Machine-learning estimates, not calculations

formula & method & remark & work of separation [J/m²] \\
\hline
bcc Cr (110) grown on tetragonal ZnSnAs2 (110) & ML-predicted r2SCAN+rVV10 & this method failed a lab check: work of separation & 2.48 \\
tetragonal CoPt (001) grown on trigonal Er2O2Se (0001) & ML-predicted r2SCAN+rVV10 & this method failed a lab check: work of separation & 1.98 \\
K (110)–TaSi2 (0001) interface & ML-predicted r2SCAN+rVV10 & this method has passed no lab check, and failed one on pairs that react & 0.97 \\
Pnma Pd3B(110) on R32 Ni3Se2(10-11) & ML-predicted r2SCAN+rVV10 & - & 1.86 \\
hexagonal ZnS (10-10) [4H polytype] grown on orthorhombic SrBi2Ta2O9 (110) & ML-predicted r2SCAN+rVV10 & - & 0.85 \\
rhombohedral KErTe2 (0001) grown on tetragonal Ca4As2O (101) & ML-predicted r2SCAN+rVV10 & - & 0.85 \\
C15 YRh2 (110) grown on cubic LiBr (110) & ML-predicted r2SCAN+rVV10 & this method failed a lab check: work of separation & 0.86 \\
Pm-3m BaNbO3(100) on I4/m Ti4O5(001) & ML-predicted r2SCAN+rVV10 & - & 2 \\
tetragonal W5Si3 (100) grown on tetragonal V5Si3 (110) & ML-predicted r2SCAN+rVV10 & - & 3.59 \\
CsCl-type YbIn (110) grown on bcc Mo (111) & ML-predicted r2SCAN+rVV10 & - & 2.63 \\
Fm-3m ThGe(100) on Fd-3m LaMg2(100) & ML-predicted r2SCAN+rVV10 & - & 1.71 \\
Pb (001)–O-terminated PdCoO2 (0001) interface & ML-predicted r2SCAN+rVV10 & this method has passed no lab check, and failed one on pairs that react & 2.31 \\
rhombohedral SrSn2As2 (0001) grown on C49 ZrSi2 (021) & ML-predicted r2SCAN+rVV10 & - & 0.91 \\
cubic Ir (110) grown on hexagonal GaN (10-10) & ML-predicted r2SCAN+rVV10 & this method failed a lab check: work of separation & 2.79 \\
D0a TaNi3 (010) grown on cubic Li2Se (111) & ML-predicted r2SCAN+rVV10 & this method failed a lab check: work of separation & 1.34 \\
cubic GaAs (110) grown on rhombohedral Ba3As2O8 (0001) & ML-predicted r2SCAN+rVV10 & - & 0.33 \\
Fm-3m SrCl2(111) on R-3m CdCl2(0001) & ML-predicted r2SCAN+rVV10 & - & 0.19 \\
Fm-3m SrSe(100) on P-3m1 CaMg2Bi2(10-11) & ML-predicted r2SCAN+rVV10 & - & 0.64 \\
hexagonal PdTe (10-10) grown on PuBr3-type DyCl3 (010) & ML-predicted r2SCAN+rVV10 & this method failed a lab check: work of separation & 0.16 \\
trigonal BaMg2As2 (10-11) grown on trigonal Hf2N2S (01-11) & ML-predicted r2SCAN+rVV10 & - & 0.78 \\
cubic HfRu (100) grown on orthorhombic GeAsSe (001) & ML-predicted r2SCAN+rVV10 & this method failed a lab check: work of separation & 2.74 \\
Fd-3m HfMo2(110) on F-43m ErAuSn(110) & ML-predicted r2SCAN+rVV10 & this method failed a lab check: work of separation & 3.24 \\
cubic LaRu2 (111) grown on body-centered tetragonal In (001) & ML-predicted r2SCAN+rVV10 & - & 2.34 \\
AlB2-type YSi2 (10-11) grown on orthorhombic RuB2 (110) & ML-predicted r2SCAN+rVV10 & - & 2.43 \\
trigonal TiSe2 (0001) grown on palmierite-type Ba3P2O8 (0001) & ML-predicted r2SCAN+rVV10 & this method failed a lab check: work of separation & 0.3 \\
tetragonal Ta3B2 (100) grown on hexagonal NbN (10-10) & ML-predicted r2SCAN+rVV10 & - & 3.68 \\
Pnma ThSe2(001) on P-3m1 MgBr2(0001) & ML-predicted r2SCAN+rVV10 & - & 0.26 \\
α-Po (100) grown on trigonal BaMg2Sb2 (10-11) & ML-predicted r2SCAN+rVV10 & this method failed a lab check: work of separation & 0.58 \\
V(110) on SnO(001) (litharge structure) & ML-predicted r2SCAN+rVV10 & this method failed a lab check: a work of adhesion's change between two substrates & 1.56 \\
Zr (0001)–LiNbO3 (11−20) interface & ML-predicted r2SCAN+rVV10 & this method failed a lab check: a work of adhesion's change between two substrates & 2.89 \\
trigonal Pd3P2S8 (0001) grown on trigonal Li2CeN2 (0001) & ML-predicted r2SCAN+rVV10 & - & 0.37 \\
cubic HfRu (110) grown on rhombohedral HgIn (01-12) & ML-predicted r2SCAN+rVV10 & - & 2.38 \\